Estimates, from a fitted model

Columns: ML-estimated atomic volume Ω [Å^3]; ML-estimated formation enthalpy [eV/atom]; ML-estimated Debye characteristic temperature [K]
H₆P₄C₃O₃, 12.37 -0.40 257
RuO (space group Pm3̄m, no. 221), 10.59 -0.70 447
K₅NbO₅ (space group C2/c, no. 15), 19.26 -2.18 290
SmB₃C₂O₁₀, 11.11 -2.48 496
Sr₀.₇₅Ba₀.₂₅MnN₃, 14.39 -0.52 374
Sr₂B₅IO₉, 13.07 -2.80 401
ClH11ZnC5O7S, 10.29 -0.75 309
NaMn₄SbO₇, 11.59 -1.95 468
LiH₇Ir₂O₈, 8.86 -1.03 339
Y₂GeTe₅ (space group P2₁/c, no. 14), 30.0 -1.05 200
RbCrSb₂S₇, 25.0 -0.59 201
Zr₅Nb₇Pd₉, 17.36 -0.46 240
ZrCdN₂, 13.07 -0.98 432
SeBr6, 33.4 -0.15 119
LaYbTe₃, 32.7 -1.63 172
LaYV₂O₈, 13.98 -3.17 406
LiCuBO₃ (space group P6̄, no. 174), 9.78 -2.03 478
SrZr₂(SAs)₂, 22.9 -1.66 299
La2TlBi3P4S16, 24.3 -0.81 221
Pr4MoC4, 18.29 -0.41 322
Cs₃Zr₂Sb₅S₁₈, 28.0 -0.79 192
CaSiS₂O, 20.4 -2.16 369
H₄Be₆SIClO₂, 13.86 -1.15 374
Tm₅Bi₂₄, 31.3 -0.31 117